# Neural-network predictions for real and hypothetical materials (not first-principles results)

[ML-r²SCAN+rVV10 with HSE06 band edges] tetragonal Ba₂HfS₄(110)/orthorhombic CsPbBr₃(010): hole barrier from Ba₂HfS₄ into CsPbBr₃ = -0.52 eV
[ML-HSE06 with spin–orbit coupling] interface of ZnO with InGaN (In content 18.75%) (substrate: GaN(0001)) (remark: this method failed a lab check): electron barrier from ZnO into In₀.₁₈₇₅Ga₀.₈₁₂₅N = -0.18 eV
[ML-r²SCAN+rVV10] InTeS glass (atomic ratio In:Te:S = 31:24:45) (remark: a learned potential made the glass): dens. = 4.90 g/cm^3
[ML-DFT-r2SCAN] TiAl₃Ru₃C₂ (P-1) (remark: without LO-TO splitting): highest Γ-point phonon frequency = 807 cm^-1
[ML-r²SCAN+rVV10] P63/mmc Cr2AlC(0001) on R-3m Ba3As2O8(01-12) (remark: this method failed a lab check): separation work = 1.34 J/m²
[ML-r²SCAN+rVV10] Ca₃BiP (R-3c), temperature: 300: isotopically pure average lattice thermal conductivity at room temperature (r2SCAN, BTE) = 1.45 W/(m·K)
[an ML model of a learned potential] amorphous As76Sc24 oxide: dens. = 3.58 g/cm^3
[ML-r²SCAN with HSE06 band edges] TiAl₃/Si(110), with segregated Ge (remark: this method failed a lab check): electron Schottky barrier = 0.38 eV
[ML-DFT-r2SCAN] Ba₂RhPt₃Bi₄ (111) (P-4m2): surface energy per unit area = 0.65 J/m²
[ML-DFT-r2SCAN] Y₆AlSi₂ (P-62m): bulk elastic modulus = 63 GPa
[ML-r²SCAN+rVV10 with HSE06 band edges] pyrite-type PtAs₂(100)/tetragonal CuInS₂(110): hole barrier from PtAs₂ into CuInS₂ = 0.34 eV
[ML-DFT-r2SCAN] Bi₄AsRh₈F₃ (P-62m): heat of formation = -0.57 eV atom⁻¹
[ML-r²SCAN+U] Ni₆Mo₂As₂O₁₇ (R32): bulk elastic modulus = 118 GPa
[ML-DFT-r2SCAN] Ra₃Li₁₈LaH₂₇ (P-1): average electron effective mass = 1.12 m_e
[ML-DFT-r2SCAN] K3AsSe3 (P213), neutral Se vacancy, Se-rich: defect formation energy = 2.03 eV
[ML-r²SCAN+rVV10] GaGeSe glass (atomic ratio Ga:Ge:Se = 14:23:63) (remark: a learned potential made the glass): dens. = 4.44 g/cm^3
[ML-DFT-r2SCAN] ScPtPd₂ (Pmmn): electron-phonon resistivity at 300 K = 13.7 micro-ohm cm
[ML-DFT-r2SCAN] Sc2TaIn9 (P4/mmm): plasma frequency = 4.54 eV
[ML-DFT-HSE06] CaGe₂Br₆ (Pa-3): predicted bandgap = 4.20 eV
[ML-DFT-r2SCAN] MgIn₂Se₃ (10-11) (P3m1): surface energy per unit area = 0.43 J/m²
[ML-DFT-HSE06] KMgAsO4 (P63), Cl on O's site (remark: further charges may be stable): (+/0) thermodynamic transition level above the valence band edge = 3.47 eV
[ML-r²SCAN+rVV10] WS₂ (P6₃/mmc), W and S on each other's sites, charge: 0: close anti-site pair energy = 10.78 eV
[ML-r²SCAN with HSE06 band edges] Sc3RuC4 on 4H-SiC(0001) (remark: this method failed a lab check): electron Schottky barrier = 1.37 eV
[ML-r²SCAN+rVV10] Si₃₄.₉Ca₆.₆O₂₂.₈N₃₅.₇ glass (remark: a learned potential made the glass): elastic modulus = 154 GPa